Properties predicted by machine learning for known or invented materials.

| compound | symmetry | method | density [g/cm³] |
|---|---|---|---|
| Ti$_{4}$CrAl$_{3}$ | P4/mmm | ML-r²SCAN | 4.35 |